# Properties predicted by machine learning for materials that may not exist (not simulated directly)

With ML-r²SCAN, we obtain for La4Hf3O12 (space group R-3) a direction-averaged coefficient of linear thermal expansion (CLTE) at room temperature of 8.8 ppm/°C. With ML-r²SCAN, we obtain for CaCoGe2 (space group Cmcm) a direction-averaged coefficient of linear thermal expansion (CLTE) at room temperature of 13.7 ppm/°C. With ML-r2SCAN, quasi-harmonic to first order, we obtain for YRhAl2 (space group Cmcm) an average linear CTE at room temperature (r2SCAN) of 10.0 ppm/°C. Calculations on La5AuZn2 (space group I4/mcm) with ML-r2SCAN, quasi-harmonic to first order yield an average linear CTE at room temperature (r2SCAN) of 14.0 ppm/°C. With ML-r²SCAN, we obtain for Bi2Si2O7 (space group P21/c) a direction-averaged coefficient of linear thermal expansion (CLTE) at room temperature of 4.0 ppm/°C. Calculations on Tl2Si2O7 (space group P41212) with ML-r2SCAN, quasi-harmonic to first order yield an average linear CTE at room temperature (r2SCAN) of 4.5 ppm/°C. Calculations on Ca2CdO4 (space group R3m) with ML-r2SCAN, quasi-harmonic to first order yield an average linear CTE at room temperature (r2SCAN) of 8.9 ppm/°C. With ML-r2SCAN+rVV10, quasi-harmonic to first order, we obtain for La4ZrAl20Pt2 (space group Pmm2) an average linear CTE at room temperature (r2SCAN) of 11.0 ppm/°C. With ML-r²SCAN, we obtain for In6MoO12 (space group R-3) a direction-averaged coefficient of linear thermal expansion (CLTE) at room temperature of 9.5 ppm/°C. Calculations on AgPt (space group R-3m) with ML-r2SCAN+rVV10 yield a direction-averaged coefficient of linear thermal expansion (CLTE) at room temperature of 12.4 ppm/°C. Calculations on Zr9CdHg3Pt3O24 (space group Pmm2) with ML-r2SCAN, quasi-harmonic to first order yield an average linear CTE at room temperature (r2SCAN) of 4.8 ppm/°C. Calculations on La3BC2 (space group P21/m) with ML-r2SCAN, quasi-harmonic to first order yield an average linear CTE at room temperature (r2SCAN) of 8.3 ppm/°C. Calculations on ScTaCo4 (space group F-43m) with ML-r2SCAN, quasi-harmonic to first order yield an average linear CTE at room temperature (r2SCAN) of 9.2 ppm/°C. Calculations on YInSe3 (space group C2) with ML-r²SCAN yield a direction-averaged coefficient of linear thermal expansion (CLTE) at room temperature of 10.6 ppm/°C. Calculations on Ca3Cu6Zn2 (space group Im-3m) with ML-r2SCAN, quasi-harmonic to first order yield an average linear CTE at room temperature (r2SCAN) of 18.1 ppm/°C. Calculations on MgZnGaSbN4 (space group Pc) with ML-r2SCAN+rVV10, quasi-harmonic to first order yield an average linear CTE at room temperature (r2SCAN) of 4.5 ppm/°C. With ML-r2SCAN, quasi-harmonic to first order, we obtain for TiPd2Au4 (space group C2/m) an average linear CTE at room temperature (r2SCAN) of 14.2 ppm/°C. With ML-r2SCAN, quasi-harmonic to first order, we obtain for Mg2TiO4 (space group Fd-3m) an average linear CTE at room temperature (r2SCAN) of 6.9 ppm/°C. With ML-r2SCAN, quasi-harmonic to first order, we obtain for Co2Al2Si (space group P-3m1) an average linear CTE at room temperature (r2SCAN) of 8.9 ppm/°C. With ML-r²SCAN, we obtain for ScZr2N (space group Cmmm) a direction-averaged coefficient of linear thermal expansion (CLTE) at room temperature of 6.7 ppm/°C. Calculations on Mn5Ge (space group Cmmm) with ML-r²SCAN yield a direction-averaged coefficient of linear thermal expansion (CLTE) at room temperature of 17.2 ppm/°C. With ML-r2SCAN, quasi-harmonic to first order, we obtain for LaYbF4 (space group I41/amd) an average linear CTE at room temperature (r2SCAN) of 17.0 ppm/°C. With ML-r2SCAN, quasi-harmonic to first order, we obtain for U3CuS5 (space group Cmcm) an average linear CTE at room temperature (r2SCAN) of 11.9 ppm/°C. With ML-r2SCAN, quasi-harmonic to first order, we obtain for Ni2Al9 (space group P21/c) an average linear CTE at room temperature (r2SCAN) of 12.6 ppm/°C.